1. amorphous Na2O–TiO2–SrO (34.2 mol% Na2O, 47 mol% TiO2, 18.8 mol% SrO): ML-r²SCAN (remark: a learned potential made the glass) static dielectric constant 12.1
2. amorphous TeO2-SiO2-ZrO2 (molar ratio 67:18:15): ML-r²SCAN (remark: a learned potential made the glass) static dielectric constant 16.4
3. amorphous Ge76Sn20Ga4 oxide: ML-r²SCAN (remark: a learned potential made the glass) static dielectric constant 7.5
4. amorphous SiO2–La2O3–P2O5 (65.8 mol% SiO2, 28.9 mol% La2O3, 5.4 mol% P2O5): ML-r²SCAN (remark: a learned potential made the glass) static dielectric constant 12.1
5. amorphous Hf0.73Y0.22La0.05O1.27N0.4: ML-r²SCAN (remark: a learned potential made the glass) static dielectric constant 21.7
6. amorphous Al59N41 oxide: ML-r²SCAN (remark: a learned potential made the glass) static dielectric constant 7.6
7. amorphous Si64Al24B12 oxynitride with 52% N: ML-r²SCAN (remark: a learned potential made the glass) static dielectric constant 6.99
8. amorphous ZrO0.62N0.92: ML-r²SCAN (remark: a learned potential made the glass) static dielectric constant 30.5